Surrogate-model predictions

* monoclinic HfO2, K_Hf-Fe_i pair: ML-estimated HSE06 (remark: shallow levels aren't counted) transition level above valence band (-1/-2) 3.22 eV